Estimated by a model fitted to DFT

| Compound | System | Theory | Binding energy of the pair in charge state +2 [eV] |
|---|---|---|---|
| m-HfO2 | Ba on the Hf site next to a Re_Hf substitution | ML-estimated HSE06 | 1 |